Surrogate-model predictions (not first-principles results).

orthorhombic Hf$_{2}$SnO$_{3}$F$_{6}$ (Pmmn, No. 59) | ML-HSE06 | electronic permittivity 2.87
orthorhombic La$_{3}$GaTe$_{2}$ (Fddd, No. 70) | ML-HSE06 | estimated band gap 0.00 eV
CoAuIn2O4 (P-6m2), Co vacancy | ML-r²SCAN with HSE06 band edges (remark: further charges may be stable) | transition level above valence band (0/-1) 0.35 eV
tetragonal Al$_{3}$Zn$_{3}$GaCo$_{2}$O$_{12}$ (P4$_{1}$22, No. 91), T = 300 K | ML-r²SCAN+U | isotopically pure lattice thermal conductivity 26.4 W/(m K)
triclinic UW$_{4}$Te$_{11}$O$_{48}$ (P$\bar{1}$, No. 2), tellurium vacancy ($\mathrm{Vac_{Te}}$) diffusion, ion charge: 2, path: the easiest | ML-r²SCAN on a learned potential's paths | migration barrier 2.78 eV
orthorhombic NaZnAlS$_{3}$ (Pmn2$_{1}$, No. 31), selenium incorporated on the sulfur sublattice ($\mathrm{Se_{S}}$), optimal growth conditions for forming the defect | ML-r²SCAN with HSE06 band edges (remark: further charges may be stable) | formation energy with Fermi level in mid gap 0.11 eV
monoclinic CuAl(11$\bar{2}$)/cubic In$_{2}$O$_{3}$(100) interface | ML-r²SCAN+rVV10 (remark: this method failed a lab check) | work of separation 2.52 J/m²
monoclinic C$_{12}$H$_{11}$N$_{3}$O$_{5}$ (P2$_{1}$, No. 4) | ML-r²SCAN+rVV10 | hole mass 9.2 m_e
tetragonal BaAc$_{2}$Te$_{4}$ (111) (I$\bar{4}$2d, No. 122) | ML-r2SCAN | ionization energy 4.73 eV
mercury in silver at 450 K | ML-r2SCAN | free energy of segregation to grain boundaries -0.15 eV
amorphous Ge$_{0.92}$Sc$_{0.08}$O$_{1.96}$ | an ML model of a learned potential | density 3.19 g/cm³
trigonal Sr$_{2}$Zn$_{2}$O$_{2}$SeS (P3m1, No. 156), antimony incorporated on the selenium sublattice ($\mathrm{Sb_{Se}}$) | ML-r²SCAN with HSE06 band edges (remark: further charges may be stable) | transition level above valence band (0/-1) 1.38 eV
Nd2Ni2In (Immm) | ML-r2SCAN | plasma frequency 3.56 eV
Ca3Co4Ir5Rh6 (P63mc) | ML-r2SCAN | plasma frequency 2.50 eV
KCuThS3 (Cmcm) | ML-HSE06 | estimated band gap 2.96 eV
monoclinic Sr$_{2}$Sn$_{2}$As$_{3}$P (C2, No. 5) | ML-HSE06 | estimated band gap 1.22 eV
trigonal Ba$_{35}$ZnO$_{36}$ (10$\bar{1}$0) (P3m1, No. 156) | ML-r2SCAN | ionization energy 2.87 eV
LaNi3 on Si(110) | ML-r²SCAN with HSE06 band edges (remark: this method failed a lab check) | electron barrier 0.47 eV
monoclinic Hf$_{6}$Ru$_{7}$Pt$_{16}$ (Pm, No. 6) | ML-r2SCAN | shear modulus 101 GPa
orthorhombic K$_{2}$Au$_{3}$ (Immm, No. 71) | ML-r2SCAN | plasma frequency 4.36 eV
orthorhombic Se$_{2}$ZrO$_{8}$ (Pmn2$_{1}$, No. 31) | ML-r2SCAN | electron effective mass 0.96 electron masses
tetragonal TiIn$_{4}$Cu$_{6}$SiTe$_{12}$ (P$\bar{4}$, No. 81) | ML-r²SCAN+rVV10 | bulk modulus 49.1 GPa
SrTiO$_{3}$/CaZr$_{0.75}$Ti$_{0.25}$O$_{3}$ heterojunction, (001) orientation, at the in-plane lattice constant of NaNbO$_{3}$ | an ML model of a dielectric-dependent hybrid with spin–orbit coupling (remark: this method failed a lab check) | electron barrier from the first layer into the second 1.00 eV
SiGe(110) with a TaC overlayer | ML-r2SCAN | interface energy 1.24 J/m²
trigonal Ni$_{4}$Al$_{3}$Si (01$\bar{1}$1) (P$\bar{3}$m1, No. 164) | ML-r2SCAN | surface energy 1.94 J/m²
rhombohedral Cs$_{2}$NaGa$_{3}$F$_{12}$ (R$\bar{3}$m, No. 166), fluorine vacancy ($\mathrm{Vac_{F}}$) diffusion, ion charge: 2, path: the easiest | ML-r²SCAN on a learned potential's paths | migration barrier 0.35 eV
tetragonal NiZn$_{3}$Cd$_{4}$Au$_{8}$P$_{16}$ (I$\bar{4}$, No. 82) | ML-r2SCAN | estimated band gap 0.00 eV
HoFe6Ge6 (P6/mmm, hexagonal) | ML-r2SCAN (remark: 4f levels left out) | estimated band gap 0.00 eV
amorphous Ge$_{0.05}$As$_{0.1}$Se$_{0.85}$ | ML-r²SCAN+D3 (remark: a learned potential made the glass) | formation energy 0.03 eV/atom
HfSe$_{2}$ monolayer on a TiN(100) electrode | ML-r²SCAN+rVV10 | unrelaxed work of separation 0.90 J/m²
Zr$_{0.88}$B$_{0.12}$ glass | ML-r2SCAN (remark: a learned potential made the glass) | density 6.38 g/cm³
Pca21 ZrO2(100) on Pm-3m YMg(100) | ML-r²SCAN+rVV10 (remark: this method failed a lab check) | work of separation 2.53 J/m²